Estimates, from a fitted model

For each compound: ML-estimated thermal conductivity [W/(m K)]; ML-estimated highest phonon frequency [cm⁻¹]; ML-estimated Vickers hardness [GPa]
Sn0.9Ca0.1S (Fm-3m) | 0.84 234 1.0
Ta2Cd4S9 | 1.15 406 2.2
Dy0.1Ga0.9S | 2.57 382 2.8
Sm2Sb2Se5O4 | 1.67 540 2.6
MnO5PbPr2 | 1.71 648 5.0
Er6Ge6O25Re2 | 2.83 876 9
Au5Br21Sc2 | 0.51 310 0.74
Cs4Cd0.5Zn0.5As14 | 0.66 307 2.1
NaY(MoO4)2 (C2/c) | 3.02 908 4.1
CeFe4Te12 (Im-3) | 1.57 249 2.7
Br3I | 0.76 242 0.67
Gd6InCo2 | 3.37 176 2.5
Nb2Ge2PdTe2S6 | 1.37 446 3.1
Co7O12Sm | 7.0 692 15
Cd0.66Mn0.34Te | 1.58 180 0.9
Cd0.09Zn0.91Te | 4.95 190 1.2